Machine-learning estimates, not calculations

Q: What does estimated r2SCAN+rVV10 give for P-3m1 La2O2Se(01-11) on P-4m2 AlInAs2(112) [zincblende (110)]?
A: The ideal work of separation (W$_{sep}$) is 0.92 J m⁻².

Task: estimate the estimated r2SCAN+rVV10 result for YF$_3$(001) with a Pb(111) overlayer (remark: this method failed a lab check: a work of adhesion's change between two substrates).
Answer: separation work 0.39 J m⁻²